# ML estimates for real and hypothetical materials (not simulated directly)

Calculations on an YB2(10-10)/Zn2SnO4(100) [spinel (110)] junction with ML-r²SCAN+rVV10 (remark: this method failed a lab check) yield an interfacial work of separation of 3.69 J m-2.

With ML-r²SCAN+rVV10, we obtain for a V2C(110)/cubic GaN(110) junction (remark: this method failed a lab check) an interfacial work of separation of 3.90 J m-2.

With ML-r²SCAN+rVV10, we obtain for a MoC(10-11)/BaAgSb(11-20) junction (remark: this method failed a lab check) an interfacial work of separation of 1.81 J m-2.

With ML-r²SCAN+rVV10, we obtain for P63/mmc YCuO2(10-10) on I4/mmm Bi2O2Se(103), fit 2 (remark: this method failed a lab check) an interfacial work of separation of 0.79 J m-2.

Calculations on P-4m2 AlInP2(100) [zincblende (110)] on P63/mmc Ru(0001) with ML-r²SCAN+rVV10 (remark: this method failed a lab check) yield an interfacial work of separation of 3.09 J m-2.

With ML-r²SCAN+rVV10, we obtain for a W2B(001)/YInO3(10-10) junction (remark: this method failed a lab check) an interfacial work of separation of 2.51 J m-2.

Calculations on P63/mmc Ru(10-11) on I-42d MgSiAs2(110) with ML-r²SCAN+rVV10 (remark: this method failed a lab check) yield an interfacial work of separation of 3.17 J m-2.

Calculations on P21/m TiS3(001) on P-4m2 AlInAs2(112) [zincblende (110)] with ML-r²SCAN+rVV10 (remark: this method failed a lab check) yield an interfacial work of separation of 0.26 J m-2.

Calculations on a Ni3Sn4(20-1)/TiSi2(001) [Fddd] junction with ML-r²SCAN+rVV10 (remark: this method failed a lab check) yield an interfacial work of separation of 2.61 J m-2.

With ML-r²SCAN+rVV10, we obtain for a LiF(100)/tetragonal MoO2(101) junction (remark: this method failed a lab check) an interfacial work of separation of 0.94 J m-2.

Calculations on Pnnm RuSb2(010) on Aea2 Si2CN4(100) with ML-r²SCAN+rVV10 (remark: this method failed a lab check) yield an interfacial work of separation of 0.79 J m-2.

With ML-r²SCAN+rVV10, we obtain for Fm-3m PbSe(100) on P63/mmc WS2(0001), fit 2 (remark: this method failed a lab check) an interfacial work of separation of 0.36 J m-2.

Calculations on P4/mmm TiAlN2(001) [rock salt (100)] on P63/mmc AuSn(0001) with ML-r²SCAN+rVV10 (remark: this method failed a lab check) yield an interfacial work of separation of 1.92 J m-2.

Calculations on a Sn(100)/tetragonal YSi2(001) junction, lattice match 3 with ML-r²SCAN+rVV10 (remark: this method failed a lab check) yield an interfacial work of separation of 1.17 J m-2.

Calculations on a Ti2GaN(10-10)/Sr2Ta2O7(010) junction with ML-r²SCAN+rVV10 (remark: this method failed a lab check) yield an interfacial work of separation of 0.87 J m-2.

Calculations on a ZrSi(010)/Ni3P(110) junction with ML-r²SCAN+rVV10 (remark: this method failed a lab check) yield an interfacial work of separation of 2.91 J m-2.

Calculations on a Cd(10-11)/CaMg2N2(0001) junction with ML-r²SCAN+rVV10 (remark: this method failed a lab check) yield an interfacial work of separation of 0.87 J m-2.

With ML-r²SCAN+rVV10, we obtain for a CdF2(110)/BaS(100) junction (remark: this method failed a lab check) an interfacial work of separation of 0.94 J m-2.

With ML-r²SCAN+rVV10, we obtain for an InNbO4(010)/Cu2HgSiS4(110) junction (remark: this method failed a lab check) an interfacial work of separation of 0.54 J m-2.

Calculations on a Cd2GeAs4(101)/Cu2ZnSnS4(001) junction, lattice match 2 with ML-r²SCAN+rVV10 (remark: this method failed a lab check) yield an interfacial work of separation of 0.90 J m-2.

With ML-r²SCAN+rVV10, we obtain for a TaB2(10-12)/Nd(0001) junction (remark: this method failed a lab check) an interfacial work of separation of 3.62 J m-2.

Calculations on a PtGe(101)/HoS(100) junction with ML-r²SCAN+rVV10 (remark: this method failed a lab check) yield an interfacial work of separation of 2.08 J m-2.

With ML-r²SCAN+rVV10, we obtain for a NiS(10-11)/ZrTe(10-11) junction (remark: this method failed a lab check) an interfacial work of separation of 2.61 J m-2.

Calculations on a fcc Co(110)/VH2(110) junction with ML-r²SCAN+rVV10 (remark: this method failed a lab check) yield an interfacial work of separation of 3.69 J m-2.

With ML-r²SCAN+rVV10, we obtain for a Ba3Nb2O8(0001)/PtIn2(111) junction (remark: this method failed a lab check) an interfacial work of separation of 0.66 J m-2.

Calculations on Fm-3m Pt(110) on P4/mmm Ca3BN3(110) with ML-r²SCAN+rVV10 (remark: this method failed a lab check) yield an interfacial work of separation of 2.46 J m-2.

Calculations on a CoGa(110)/InVO4(001) junction, lattice match 2 with ML-r²SCAN+rVV10 (remark: this method failed a lab check) yield an interfacial work of separation of 1.32 J m-2.

With ML-r²SCAN+rVV10, we obtain for a δ-NbN(100)/Rb2CaH4(001) junction (remark: this method failed a lab check) an interfacial work of separation of 0.53 J m-2.

Calculations on a RhTe(10-10)/Sr2PdO3(001) junction with ML-r²SCAN+rVV10 (remark: this method failed a lab check) yield an interfacial work of separation of 0.52 J m-2.

With ML-r²SCAN+rVV10, we obtain for a SrCN2(01-12)/cubic LaAlO3(100) junction, lattice match 3 (remark: this method failed a lab check) an interfacial work of separation of 1.51 J m-2.

Calculations on a K2S3(100)/Ta2N(0001) junction with ML-r²SCAN+rVV10 (remark: this method failed a lab check) yield an interfacial work of separation of 3.27 J m-2.

With ML-r²SCAN+rVV10, we obtain for a Pd3Te2(110)/AcOCl(001) junction (remark: this method failed a lab check) an interfacial work of separation of 0.45 J m-2.